Learned estimates of DFT results for known or invented materials (not first-principles results):

Within ML-r2SCAN+rVV10, amorphous Al0.83Mg0.11Hf0.06Ox (remark: a learned potential made the glass) is found to have a mass density of 3.66 g/cm³.
amorphous Al₀.₇₈Si₀.₁₆La₀.₀₆O₁.₅₈ was studied in ML-r2SCAN+rVV10 (remark: a learned potential made the glass), where its mass density equals 3.29 g/cm³.
Within ML-r2SCAN+rVV10, amorphous SiBaAlBOxNy (Si:Ba:Al:B = 58:22:12:8, O:N = 54:46) (remark: a learned potential made the glass) is found to have a mass density of 3.48 g/cm³.
amorphous Si₀.₉₅Y₀.₀₅O₁.₉₇₅ was studied in ML-r2SCAN+rVV10 (remark: a learned potential made the glass), where its mass density equals 2.35 g/cm³.
Within ML-r2SCAN+rVV10, amorphous Hf₀.₄₂Sb₀.₀₉Te₀.₄₉ (remark: a learned potential made the glass) is found to have a mass density of 8.85 g/cm³.
Within ML-r2SCAN+rVV10, amorphous Y₀.₄₃Al₀.₂₉Si₀.₁₉P₀.₀₉O₁.₆₈₅ (remark: a learned potential made the glass) is found to have a mass density of 3.91 g/cm³.
Within ML-r2SCAN+rVV10, amorphous Si₀.₇Ti₀.₂₅Ge₀.₀₅O₂ (remark: a learned potential made the glass) is found to have a mass density of 2.54 g/cm³.
Within ML-r2SCAN+rVV10, amorphous Zr₀.₉₇Ta₀.₀₃O₂.₀₁₅ (remark: a learned potential made the glass) is found to have a mass density of 5.62 g/cm³.
Within ML-r2SCAN+rVV10, amorphous SiZrOxNy (Si:Zr = 91:9, O:N = 68:32) (remark: a learned potential made the glass) is found to have a mass density of 2.81 g/cm³.
Within ML-r2SCAN+rVV10, amorphous Ge₀.₂₈As₀.₁₂Te₀.₅₃Se₀.₀₇ (remark: a learned potential made the glass) is found to have a mass density of 5.23 g/cm³.
Within ML-r2SCAN+rVV10, amorphous Zn₀.₉₁Zr₀.₀₉O₁.₀₉ (remark: a learned potential made the glass) is found to have a mass density of 5.53 g/cm³.
amorphous P54Hf20Nb14Ta12 was studied in ML-DFT (r2SCAN) (remark: a learned potential made the glass), where its mass density equals 8.66 g/cm³.
Within ML-r2SCAN+rVV10, amorphous Ti₀.₅₄Al₀.₃₉Sr₀.₀₇O₁.₇₃₅ (remark: a learned potential made the glass) is found to have a mass density of 3.72 g/cm³.
amorphous W₀.₈₄Zr₀.₁₆O₂.₈₄ was studied in ML-r2SCAN+rVV10 (remark: a learned potential made the glass), where its mass density equals 5.35 g/cm³.
Within ML-r2SCAN+rVV10, amorphous Zr74Al12Ta9Y5 oxide (remark: a learned potential made the glass) is found to have a mass density of 5.59 g/cm³.
Within ML-r2SCAN+rVV10, amorphous Zn₀.₉In₀.₀₇Sn₀.₀₃O₁.₀₆ (remark: a learned potential made the glass) is found to have a mass density of 5.72 g/cm³.
Within ML-DFT (r2SCAN), Ti₀.₇Ni₀.₁₇Al₀.₁₃ glass (remark: a learned potential made the glass) is found to have a mass density of 4.96 g/cm³.
amorphous Zn₀.₄₂Sn₀.₃₄Ga₀.₂₄O₁.₄₆ was studied in ML-r2SCAN+rVV10 (remark: a learned potential made the glass), where its mass density equals 5.98 g/cm³.
Within ML-r2SCAN+rVV10, amorphous Ta74Hf22Al4 oxide (remark: a learned potential made the glass) is found to have a mass density of 7.79 g/cm³.
amorphous Zn75Sr21Sn4 oxide was studied in ML-r2SCAN+rVV10 (remark: a learned potential made the glass), where its mass density equals 5.35 g/cm³.
Within ML-DFT (r2SCAN), Fe₀.₄₇Ti₀.₁₈B₀.₃₅ glass (remark: a learned potential made the glass) is found to have a mass density of 6.29 g/cm³.
Within ML-DFT (r2SCAN), Fe₀.₇₉Cr₀.₀₆W₀.₀₅P₀.₁ glass (remark: a learned potential made the glass) is found to have a mass density of 8.11 g/cm³.
amorphous Ge₀.₂₅Si₀.₄₇S₀.₂₈ was studied in ML-r2SCAN+rVV10 (remark: a learned potential made the glass), where its mass density equals 3.16 g/cm³.
amorphous La₀.₄₄Nb₀.₄₁Al₀.₁₅O₁.₉₁ was studied in ML-r2SCAN+rVV10 (remark: a learned potential made the glass), where its mass density equals 5.31 g/cm³.
Within ML-DFT (r2SCAN), Cr₀.₇₁Ni₀.₁₁P₀.₁₈ glass (remark: a learned potential made the glass) is found to have a mass density of 6.41 g/cm³.
amorphous Al₀.₄₂Hf₀.₄₁Zr₀.₁₇O₁.₇₉ was studied in ML-r2SCAN+rVV10 (remark: a learned potential made the glass), where its mass density equals 6.57 g/cm³.
amorphous Ti₀.₀₇Si₀.₀₅Te₀.₇₃Se₀.₁₅ was studied in ML-r2SCAN+rVV10 (remark: a learned potential made the glass), where its mass density equals 5.23 g/cm³.
Within ML-r2SCAN+rVV10, amorphous Ga₀.₁₃Ge₀.₀₈Te₀.₅₉Se₀.₂ (remark: a learned potential made the glass) is found to have a mass density of 5.28 g/cm³.
Within ML-DFT (r2SCAN), amorphous Fe54Co23Zr13Hf10 (remark: a learned potential made the glass) is found to have a mass density of 8.74 g/cm³.
Within ML-r2SCAN+rVV10, amorphous Ge5Sb4Te85Se6 (remark: a learned potential made the glass) is found to have a mass density of 5.64 g/cm³.
amorphous Hf₀.₄₆B₀.₃₄K₀.₂O₁.₅₃ was studied in ML-r2SCAN+rVV10 (remark: a learned potential made the glass), where its mass density equals 5.84 g/cm³.
amorphous Al₀.₄₂Mg₀.₂₆Sr₀.₁₇Si₀.₁₅O₁.₃₆ was studied in ML-r2SCAN+rVV10 (remark: a learned potential made the glass), where its mass density equals 3.22 g/cm³.